A fitted model's guesses for materials that may not exist.

compound; method; remark; CBO (second layer relative to the first layer) [eV]
In0.0625Ga0.9375As/Si0.15625Ge0.84375 interface on Ge(110); ML-HSE06 + SOC; this method failed a lab check; 0.0
In0.4375Al0.5625As/MgSe interface on InP(001); ML-HSE06 + SOC; this method failed a lab check; 0.3
ZnSe/InAs0.5625P0.4375 interface on InP(110); ML-HSE06 + SOC; this method failed a lab check; -0.3
In0.6875Al0.0625Ga0.25As/Al0.9375Ga0.0625As0.25Sb0.75 interface on InP(001); ML-HSE06 + SOC; this method failed a lab check; 0.9